These calculated values have been blurred a little, so none is exact

approximate HSE06 run on cubic Y2O3 (Ia-3), aluminum-aluminum pair (Al_Y–Al_Y) finished: transition level above valence band (0/-1) = 5.3 eV
approximate HSE06 run on ZrHfO4 (Pc), hafnium-site tantalum (Ta_Hf), chemically ordered alloy finished: transition level above valence band (+1/0) = 4.54 eV
approximate HSE06 run on alpha-quartz SiO2 (P3221), Hf on Si's site next to Hf on Si's site finished: binding energy (positive if they attract) (Hf_Si(-1) + Hf_Si(0) → Hf_Si–Hf_Si(-1)) = 0.5 eV
approximate r2SCAN run on ordered zinc-blende SiGe, interstitial tungsten (W_i) diffusion, net charge 0 (remark: At the highest saddle the closed shell isn't the lowest electronic state; If the spin changes on the way, to 2 unpaired electrons, the barrier in r2SCAN could be as low as 2.16 eV; If the spin changes on the way, to 2 unpaired electrons, the barrier in HSE06 could be as low as 2.18 eV; If the spin changes on the way, to 4 unpaired electrons, the barrier in r2SCAN in the smaller cell could be as low as 2.20 eV) finished: migration barrier (in all three dimensions) = 2.55 eV
approximate HSE06 run on zinc-blende AlAs (F-43m), vacancy of Al next to a vacancy of As (remark: v_Al can rearrange into a lower defect) finished: binding energy (positive if they attract) (between neutral defects) = 3.68 eV
approximate HSE06 run on baddeleyite-type HfO2, oxygen-site carbon (C_O) (remark: the host may rearrange around C_O(+6); C_O(+6) may not be converged) finished: transition level above valence band (+6/+4) = 1.35 eV
approximate r2SCAN run on wurtzite GaN, interstitial fluorine (F_i) diffusion, singly negative finished: migration barrier (along [0 0 1]) = 1.95 eV
approximate r2SCAN run on cuprite Cu2O, interstitial arsenic (As_i) diffusion, singly positive (remark: The lowest form's or the saddle's largest moves, in the smaller cell and then in HSE06, add up to over 0.8 Å, so HSE06's value is less sure) finished: migration barrier (in all three dimensions) = 0.47 eV